Estimates, from a fitted model

# ML-estimated bandgap [eV]; ML-estimated melting point [kelvin]
Mo0.2W0.8Se2 (molybdenum tungsten selenide) 1.6 1600
Sm2Mn2O7 (samarium manganese oxide) 1.7 2000
CuIn0.5Al0.5S2 (copper indium aluminum sulfide) 2.3 1400
Li0.6Na2.4AlSe3 (lithium sodium aluminum selenide) 3.3 1100
CoP0.9Ti0.1S 0.30 1500
Ba3Sn0.23Bi2.77Se8 (barium tin bismuth selenide) 0.9 1300
BaNaTbSe3 2.8 1600
HgHfN2 (mercury hafnium nitride) 2.0 1800
As3 Bi2 Cs2 Mg2 Tb1 0.55 1200
K2.82Rb0.18NdI6 (potassium rubidium neodymium iodide) 3.5 840
RbEuBr3 (rubidium europium bromide) (#62) 3.0 940
Rb2LuAgCl6 (rubidium lutetium silver chloride) 5.1 940
As1 I1 Te4 Ti3 0.15 1400
In5GeSb3Te 0.26 790
As3 Cr1 Rb4 Se7 1.2 830
Bi1.45Sb0.55YO4Br 2.1 1400